Machine-learning estimates, not calculations

crystal & space group & system & method & remark & result \\
\hline
monoclinic HfO2 & P21/c & Nb on Hf's site next to Zr on Hf's site & estimated DFT-HSE06 & shallow levels aren't counted & acceptor level (-1/0) below E$_{c}$ 1.19 eV \\
4H-silicon carbide & - & carbon–manganese defect pair (C$_\text{Si}$–Mn$_\text{i}$) & ML-predicted DFT-HSE06 & - & pairing energy (C$_\text{Si}^{0}$ + Mn$_\text{i}^{+2}$ ⇌ (C$_\text{Si}$–Mn$_\text{i}$)$^{+2}$, isolated defects minus complex) 1.96 eV \\